Output of a DFT surrogate for real and hypothetical materials (not first-principles results):

## BiCuSi3 in Pnma, neutral copper vacancy, copper-rich environment
ML-r²SCAN results
E_f (unrelaxed): 1.05 eV

## Pt3S2 in R32, neutral platinum vacancy, platinum-rich environment
ML-r²SCAN results
E_f (unrelaxed): 1.30 eV

## CdNb4O6 in P4/mmm, neutral oxygen vacancy, oxygen-rich environment
ML-r²SCAN results
E_f (unrelaxed): 5.6 eV

## Rb2Os3O5Br7 in C2/c, neutral bromine vacancy, bromine-rich environment
ML-r²SCAN results
E_f (unrelaxed): 1.71 eV

## Pd5InSe in P4/mmm, neutral indium vacancy, indium-rich environment
ML-r²SCAN results
E_f (unrelaxed): 2.98 eV

## Al2Si2O7 in R-3, neutral aluminum vacancy, aluminum-rich environment
ML-r²SCAN results
E_f (unrelaxed): 15.2 eV

## LaMnAu2 in Cmcm, neutral lanthanum vacancy, lanthanum-rich environment
ML-r²SCAN results
E_f (unrelaxed): 3.37 eV

## CuTa2(As2O7)3 in P21/c, neutral oxygen vacancy, oxygen-rich environment
ML-r²SCAN results
E_f (unrelaxed): 2.64 eV